A fitted model's guesses for possibly hypothetical materials (not calculations).

With ML-r²SCAN, we obtain for Ti2Ta3W2N8 (space group P-6m2) a formation enthalpy of -1.19 eV atom⁻¹.
With ML-r²SCAN, we obtain for InAu9Ga2 (space group Cm) a formation enthalpy of -0.08 eV atom⁻¹.
Calculations on TiPt2 (space group Pnma) with ML-r²SCAN yield a formation enthalpy of -0.97 eV atom⁻¹.
Calculations on PtIn4 (space group P4/nbm) with ML-r²SCAN yield a formation enthalpy of -0.34 eV atom⁻¹.
Calculations on BaPdThSe3 (space group Cmcm) with ML-r2SCAN+rVV10 yield a formation enthalpy of -1.83 eV atom⁻¹.
With ML-r2SCAN+rVV10, we obtain for SrZnGe2 (space group Cmcm) a formation enthalpy of -0.44 eV atom⁻¹.
With ML-r²SCAN, we obtain for TiCo2Ga (space group Cmcm) a formation enthalpy of -0.39 eV atom⁻¹.
Calculations on NaTh2GeHO7 (space group P212121) with ML-r2SCAN+rVV10 yield a formation enthalpy of -2.90 eV atom⁻¹.
Calculations on Zr2ThSn4 (space group I4/mmm) with ML-r²SCAN yield a formation enthalpy of -0.55 eV atom⁻¹.
With ML-r2SCANh, we obtain for CaMg15Si8Ge8As32 (space group P-4) a formation enthalpy of -0.41 eV atom⁻¹.
With ML-HSE06, we obtain for BeSb2O6 (space group P42/mnm) a formation enthalpy of -1.67 eV atom⁻¹.
Calculations on Mg2Al3Ga2Ni9O6 (space group C2) with ML-r²SCAN yield a formation enthalpy of -1.39 eV atom⁻¹.